Estimates from a network trained on simulations

We ran ML-GW (G0W0@r2SCAN) on Ti$_2$CuO$_5$ (space group I4/m) and found that its estimated electronic band gap E$_g$ with SOC included is 2.31 eV.

We ran ML-r2SCAN with HSE06's shift on glassy Nb$_{0.96}$H$_{0.04}$ (2.391 g/cm3) (remark: a learned potential made the glass; this method failed a lab check) and found that its index of refraction at 633 nm is 2.645.

We ran ML-r2SCAN+rVV10 on C$_{12}$H$_{12}$Au$_2$ (space group P$\bar{1}$) and found that its estimated smallest valence-to-conduction band separation at the same k-point is 3.37 eV.

When La2Cu7 (space group Cmcm) is calculated with ML-DFT-r2SCAN, the transverse sound velocity is 1.80 km/s.

When Pt$_6$SnCu$_2$In (space group P$\bar{3}$1m) is calculated with ML-DFT-r2SCAN, the optical dielectric constant (imaginary part, 633 nm) is 18.5.

When TiCa$_2$S$_4$ (space group Cmmm) (T = 300 K) is calculated with ML-DFT-r2SCAN, the 90% quantile of the κ$_L$-weighted phonon frequency distribution is 207 1/cm.

When Ge$_2$AuSn$_3$ (space group P$\bar{4}$m2) is calculated with ML-DFT-r2SCAN, the Young's modulus of elasticity is 50 GPa.

We ran ML-DFT-r2SCAN on SrB$_2$S$_4$ (space group P2$_1$/c) and found that its estimated derivative of the smallest direct gap with respect to ln V is 1.01 eV.

When ordered Al$_{4.5}$In$_{0.5}$Sn (space group P4/mmm) is calculated with ML-DFT-r2SCAN, the single-crystal elastic constant C33 is 96 GPa.

When ordered Hg$_{0.5}$Zn$_{0.5}$S (space group P$\bar{4}$m2) is calculated with ML-r2SCAN+rVV10 and r2SCAN, the maximum longitudinal piezoelectric coefficient e$_{33}$* is 0.57 C m⁻².

When PtV$_3$O (space group C2/m) is calculated with ML-DFT-r2SCAN (remark: probably metallic, and in good metals electrons carry most of the heat), the minimum lattice contribution to the thermal conductivity is 1.16 W/m-K.

When IrIn$_{19}$Bi$_{12}$O$_{48}$ (space group P1) is calculated with ML-DFT-r2SCAN, the r2SCAN band gap without spin-orbit coupling is 1.30 eV.

We ran ML-r2SCAN+rVV10 on Li$_3$Ba$_3$GeP$_3$ (space group Pca2$_1$) and found that its longitudinal elastic wave velocity (v$_l$) is 4.20 km/s.

When AuCu$_2$In$_4$Zn$_4$ (space group C2/c) is calculated with ML-DFT-r2SCAN, the visible light transmittance of a 10 nm film is 15.8 %.

When C$_{14}$H$_{11}$Br$_2$Ta$_3$O$_2$ (space group P$\bar{1}$) is calculated with ML-r2SCAN+rVV10, the electron effective mass m$_n$* (density of states) is 7.5 mₑ.

We ran ML-DFT-r2SCAN on ZnMg$_2$F$_6$ (space group Cmmm) and found that its effective mass of holes in the c direction is 4.6 mₑ.

We ran ML-DFT-r2SCAN on La$_2$SrO$_4$ (space group Cmcm) (T = 300 K) and found that its off-diagonal contribution to lattice thermal conductivity in percent is 13.2.

We ran ML-r2SCAN+rVV10 on C₄H₆AgN₃O₃S (space group P1̄) and found that its single-crystal elastic constant C33 is 40 GPa.

We ran ML-r2SCAN with HSE06 band edges on a Sc$_2$Sb/GaN(10$\bar{1}$0) stack (remark: this method failed a lab check) and found that its Schottky barrier height for holes is 2.61 eV.

When V$_7$Mg$_2$La$_3$ (space group R$\bar{3}$m) is calculated with ML-DFT-r2SCAN, the vibrational energy at 0 K is 28.7 meV/atom.

When V$_4$Ti$_2$Ba$_7$O$_{21}$ (space group R$\bar{3}$m) is calculated with ML-DFT-r2SCAN, the frequency of the uppermost LO branch as q → 0 is 944 1/cm.

We ran ML-r2SCAN + SOC on RbWO2(AsO4) (space group C2) and found that its valence-band spin-splitting constant is 0.0781 eV Å.

We ran ML-DFT-HSE06 on Rb$_2$SiF$_6$ (space group Fm$\bar{3}$m) and found that its optical polarizability is 7.7 Å³ per formula unit.

We ran ML-DFT-r2SCAN on Sc$_7$InO$_{12}$ (space group C2) and found that its vibrational free energy F$_{vib}$ at T = 600 K is -30 meV/atom.